Estimates from a network trained on simulations for known or invented materials:

ML-r2SCAN run on Cu1 Ga1 Ge1 Zr1 (P4/nmm) finished: reflectance (650 nm) = 48.2 %
ML-r2SCAN run on CaYIr (P4/nmm) finished: reflectance (650 nm) = 55.4 %
ML-r2SCAN+rVV10 run on In2 La1 Se2 (Cmcm) finished: reflectance (650 nm) = 40.4 %
ML-r2SCAN run on As6 Ba4 Pd7 (P-4m2) finished: reflectance (650 nm) = 40.4 %
ML-r2SCAN run on Pt2 Si2 Zr1 (Imm2) finished: reflectance (650 nm) = 50.0 %
ML-r2SCAN run on La3Ag4H4Pd4C29 (P-3m1) finished: reflectance (650 nm) = 34.0 %
ML-r2SCAN+rVV10 run on Ge1 In1 Sb1 (Pmn21) finished: reflectance (650 nm) = 48.6 %
ML-r2SCAN run on Hf1 Mg1 Rh2 Zr2 (P4/mmm) finished: reflectance (650 nm) = 55.9 %
ML-r2SCAN run on Mn2 Pd1 Rh2 Sn2 (Amm2) finished: reflectance (650 nm) = 50.8 %
ML-r2SCAN run on La6CoTi2 (P-3m1) finished: reflectance (650 nm) = 65.8 %
ML-r2SCAN run on Mg2 Sr2 Y1 (P21/m) finished: reflectance (650 nm) = 58.6 %
ML-r2SCAN run on Zn18Cu3Mo4Rh3W2 (R-3m) finished: reflectance (650 nm) = 57.1 %
ML-r2SCAN run on Ag3 Ba2 In1 (Pmm2) finished: reflectance (650 nm) = 61.4 %
ML-r2SCAN run on Al1 Ir1 V2 (F-43m) finished: reflectance (650 nm) = 52.8 %
ML-r2SCAN run on MgCuSi (Pnma) finished: reflectance (650 nm) = 44.6 %
ML-r2SCAN run on Au5 In1 (C2/m) finished: reflectance (650 nm) = 80.7 %
ML-r2SCAN run on Ga1 La2 Pt1 (P21/m) finished: reflectance (650 nm) = 57.4 %
ML-r2SCAN run on Au1 Ba1 Ga2 Sn1 (I4mm) finished: reflectance (650 nm) = 56.4 %
ML-r2SCAN+rVV10 run on Cu2 Nd1 Sb2 (Immm) finished: reflectance (650 nm) = 52.0 %
ML-r2SCAN run on B2 Co1 Mn1 (Amm2) finished: reflectance (650 nm) = 53.1 %
ML-r2SCAN run on Pu1 Te3 (Cmcm) finished: reflectance (650 nm) = 54.7 %
ML-r2SCAN run on Ca1 Co3 Pb1 Si1 (P-6m2) finished: reflectance (650 nm) = 54.1 %
ML-r2SCAN run on La3 Mg2 Pt2 Si4 (Immm) finished: reflectance (650 nm) = 47.6 %
ML-r2SCAN run on As1 Ir1 La2 (Amm2) finished: reflectance (650 nm) = 48.4 %